Formula; Space group; Theory; Result
CdHgGe2Te2O12; #173; ML-r2SCAN, quasi-harmonic to first order; r2SCAN-calculated average linear thermal expansivity at T = 300 K 6.2 10⁻⁶/K
MgPTe3; #12; ML-r2SCAN+rVV10, quasi-harmonic to first order; r2SCAN-calculated average linear thermal expansivity at T = 300 K 14.2 10⁻⁶/K
CaV3N4; #12; ML-r2SCAN, quasi-harmonic to first order; r2SCAN-calculated average linear thermal expansivity at T = 300 K 8.9 10⁻⁶/K
Ta5Te6Mo9As10; #156; ML-r2SCAN, quasi-harmonic to first order; r2SCAN-calculated average linear thermal expansivity at T = 300 K 7.8 10⁻⁶/K
VCoB; #99; ML-r2SCAN, quasi-harmonic to first order; r2SCAN-calculated average linear thermal expansivity at T = 300 K 6.9 10⁻⁶/K
Sc2Fe7Co7Ge5Cl14; #5; ML-r2SCAN, quasi-harmonic to first order; r2SCAN-calculated average linear thermal expansivity at T = 300 K 17.1 10⁻⁶/K
Ca2CeZr3In2; #187; ML-r2SCAN, quasi-harmonic to first order; r2SCAN-calculated average linear thermal expansivity at T = 300 K 11.4 10⁻⁶/K
ordered GaAs0.25P0.75; #215; ML-r2SCAN+rVV10; orientation-averaged linear expansion coefficient α(300 K) 5.4 10⁻⁶/K
Ru4Ni3PtSi16; #123; ML-r2SCAN, quasi-harmonic to first order; r2SCAN-calculated average linear thermal expansivity at T = 300 K 8.1 10⁻⁶/K
NaB3As; #164; ML-r2SCAN, quasi-harmonic to first order; r2SCAN-calculated average linear thermal expansivity at T = 300 K 13.8 10⁻⁶/K
SrSc7Ti14As24Pd2; #71; ML-r2SCAN, quasi-harmonic to first order; r2SCAN-calculated average linear thermal expansivity at T = 300 K 11.8 10⁻⁶/K
Al6ZnCo2Se3S6; #5; ML-r2SCAN+rVV10, quasi-harmonic to first order; r2SCAN-calculated average linear thermal expansivity at T = 300 K 6.0 10⁻⁶/K
NH4RbSO4; #62; ML-r2SCAN meta-GGA; orientation-averaged linear expansion coefficient α(300 K) 25.5 10⁻⁶/K
Fr4CaAsAu3; #156; ML-r2SCAN meta-GGA; orientation-averaged linear expansion coefficient α(300 K) 26.1 10⁻⁶/K
NbTaCo4; P2/c; ML-r2SCAN, quasi-harmonic to first order; r2SCAN-calculated average linear thermal expansivity at T = 300 K 7.9 10⁻⁶/K
LiUSiO5; #1; ML-r2SCAN, quasi-harmonic to first order; r2SCAN-calculated average linear thermal expansivity at T = 300 K 6.7 10⁻⁶/K
Al2GeS4; P-3m1; ML-r2SCAN+rVV10, quasi-harmonic to first order; r2SCAN-calculated average linear thermal expansivity at T = 300 K 13.4 10⁻⁶/K
GaAlSb2; I-42d; ML-r2SCAN+rVV10; orientation-averaged linear expansion coefficient α(300 K) 5.4 10⁻⁶/K
Na2MgSnSe4; #121; ML-r2SCAN meta-GGA; orientation-averaged linear expansion coefficient α(300 K) 24.1 10⁻⁶/K
Sr3In2O6; #139; ML-r2SCAN+rVV10, quasi-harmonic to first order; r2SCAN-calculated average linear thermal expansivity at T = 300 K 12.4 10⁻⁶/K
SnGeMoPbO4; #123; ML-r2SCAN, quasi-harmonic to first order; r2SCAN-calculated average linear thermal expansivity at T = 300 K 11.9 10⁻⁶/K
Ag2Ga2Se3O; C2; ML-r2SCAN meta-GGA; orientation-averaged linear expansion coefficient α(300 K) 7.2 10⁻⁶/K
Al4Ge2Mo6C3; #25; ML-r2SCAN meta-GGA; orientation-averaged linear expansion coefficient α(300 K) 7.6 10⁻⁶/K
AgPb4O4Cl; #85; ML-r2SCAN, quasi-harmonic to first order; r2SCAN-calculated average linear thermal expansivity at T = 300 K 15.2 10⁻⁶/K
Hf6Fe16Si7; #225; ML-r2SCAN meta-GGA; orientation-averaged linear expansion coefficient α(300 K) 8.2 10⁻⁶/K
BaSr2CaPd; #123; ML-r2SCAN, quasi-harmonic to first order; r2SCAN-calculated average linear thermal expansivity at T = 300 K 16.7 10⁻⁶/K
Ba2Mg2CuP3; #194; ML-r2SCAN meta-GGA; orientation-averaged linear expansion coefficient α(300 K) 13.6 10⁻⁶/K
Sc2Pt3; #43; ML-r2SCAN meta-GGA; orientation-averaged linear expansion coefficient α(300 K) 10.5 10⁻⁶/K
LaScNbSbO8; Cmmm; ML-r2SCAN, quasi-harmonic to first order; r2SCAN-calculated average linear thermal expansivity at T = 300 K 5.7 10⁻⁶/K
Sb2Mo3SO11; #160; ML-r2SCAN, quasi-harmonic to first order; r2SCAN-calculated average linear thermal expansivity at T = 300 K 10.3 10⁻⁶/K
As5GeTe5; C2/m; ML-r2SCAN, quasi-harmonic to first order; r2SCAN-calculated average linear thermal expansivity at T = 300 K 19.5 10⁻⁶/K
Fe10AlB3; #225; ML-r2SCAN, quasi-harmonic to first order; r2SCAN-calculated average linear thermal expansivity at T = 300 K 10.7 10⁻⁶/K